Surrogate-model predictions

Calculations on P42/mnm MoO2 (100) grown on Pm-3m TbHg (110) with surrogate r2SCAN+rVV10 yield a W_sep of 2.7 J m⁻².

Calculations on Pnma Co2Si (101) grown on P42/mnm MgTa2O6 (101) with surrogate r2SCAN+rVV10 (remark: this method failed a lab check: work of separation) yield a W_sep of 1.4 J m⁻².

With surrogate r2SCAN+rVV10, we obtain for Pmmn Cu3Ge(100) on P63/mmc Pt2B(10-10) a W_sep of 2.6 J m⁻².

With surrogate r2SCAN+rVV10, we obtain for Fm-3m TiN (100) grown on Fmmm Rb2P3 (111) (remark: this method failed a lab check: work of separation) a W_sep of 0.7 J m⁻².

With surrogate r2SCAN+rVV10, we obtain for P4/mmm SrNb4O6 (001) grown on Fd-3m Co3O4 (100) (remark: this method failed a lab check: work of separation) a W_sep of 3.6 J m⁻².

Calculations on I4/mcm W5Si3 (100) grown on Fm-3m SrS (100) with surrogate r2SCAN+rVV10 (remark: this method failed a lab check: work of separation) yield a W_sep of 1.3 J m⁻².

With surrogate r2SCAN+rVV10, we obtain for P63/mmc Cr2AlC(0001) on R-3m RbSmO2(0001) (remark: this method failed a lab check: work of separation) a W_sep of 0.4 J m⁻².

Calculations on Pm-3m ZrRu (110) grown on Pnma SrNbO3 (100) with surrogate r2SCAN+rVV10 yield a W_sep of 2.7 J m⁻².

With surrogate r2SCAN+rVV10, we obtain for the La (111)–NbB (010) (CrB structure) interface (remark: this method has passed no lab check, and failed one on pairs that react) a W_sep of 3.1 J m⁻².

Calculations on P63/mmc Co (0001) grown on Fm-3m PbS (100) with surrogate r2SCAN+rVV10 (remark: this method failed a lab check: work of separation) yield a W_sep of 1.9 J m⁻².

With surrogate r2SCAN+rVV10, we obtain for Fm-3m Pt (110) grown on Pm-3m KMgH3 (110) (remark: this method failed a lab check: work of separation) a W_sep of 2.5 J m⁻².

Calculations on Cmcm LaRh (010) grown on Pmmn RuB2 (110) with surrogate r2SCAN+rVV10 yield a W_sep of 2.8 J m⁻².